Estimates, from a fitted model

# ML-estimated linear expansion coefficient [10⁻⁶ K⁻¹]; ML-estimated Debye temperature [K]; ML-estimated mean atomic volume [Å³]; ML-estimated Vickers hardness H_V [GPa]
AsCl5, 32.3 150 28.9 0.64
BaFeC, 12.5 230 21.1 4.38
Eu₀.₂Tb₀.₈, 17.3 140 36.5 0.471
CrW2O6, 5.3 520 10.59 14.3
Be₂SeN₃, 12.8 500 12.21 7.2
K₃TcS₂O₁₁, 34.2 260 15.54 1.64
Mn₀.₁Pb₀.₉O, 16.3 180 18.85 2.09
LuC, 9.2 390 14.94 10.6